# Approximate values from a learned model

With ML-HSE, we obtain for the (311) surface of Mg2Si [Fm-3m] (from the bulk band edges) an ionisation energy of 3.73 eV.
Calculations on La2MgSc8Nb6Ni3 [Pm] with ML-r²SCAN yield a ΔE_f of -0.05 eV atom⁻¹.